# Machine-learning estimates for known or invented materials (not calculations)

According to ML-r2SCAN, the Se impurity in Pd at T = 900 K has a segregation free energy at grain boundaries (ΔF_seg) of -0.68 eV.
According to ML-r2SCAN+rVV10, Mg(101̄0)/single-layer GaS has an unrelaxed separation energy per unit area of 0.28 J m⁻².